Estimates, from a fitted model

For each compound: ML-estimated band gap [electron-volts]; ML-estimated volume per atom [Å³]; ML-estimated Young's modulus [gigapascals]; ML-estimated Debye temperature Θ_D [K]
Bi0.82Ho0.18PO4 4.15, 13.4, 100, 354
La3Ge5TeN9 2.73, 15.5, 160, 412
K3RhBr6O12 2.22, 18.1, 28, 191
SnLi4Se8 1.59, 22, 42, 224
B5Br1.2Cl4.8C2F2 4.42, 21, 13, 180
NaSe0.9S0.1 1.61, 26, 29, 223
Rb4ZnBi2 0.79, 46, 14, 113
FeZnRe3O8 1.00, 10.9, 190, 413
In1.6Cu0.4Se2.7 1.10, 27, 46, 198
Tb3PON4 3.01, 12.6, 220, 426
Tl2InH8Br8N3 2.91, 21, 16, 142
CaZn1.22Cd0.78Sb2 0.34, 26, 52, 223
SrAs1.25P3.75 1.46, 23, 52, 272
PtTe0.1O1.9 1.09, 11.5, 180, 347
RbTm2CeSiS7 2.28, 24, 67, 257
Ag0.45Na2.55Sb 1.09, 28, 33, 227
Al0.93Ga0.07N 5.80, 10.5, 310, 913
ZnCl 4.09, 24, 25, 183
ZnIn6S15Pb5 1.87, 23, 59, 217
Zn0.95Co0.05Se 2.68, 23, 73, 268
TaSN 1.50, 15.8, 160, 326
Rb2TiCs2Se0.4S3.6 2.89, 36, 19, 147
cubic LiCdAs (space group F-43m) 0.62, 20, 80, 299
Ba0.4Fe0.6LiF3 3.97, 12.0, 73, 391
BeMgGe 0.67, 16.3, 140, 542
Tl2Si(AsS3)2 2.10, 25, 29, 176
Ir6In32S20.95Se0.05 1.46, 23, 73, 224
Mg6Ge2Si 0.72, 22, 110, 501
La(AlS2)3 3.21, 21, 71, 345
As4Pb9Se15 0.70, 27, 40, 159
Na2In2SnSe6 2.20, 29, 24, 158
Ba2NCl 2.01, 27, 53, 203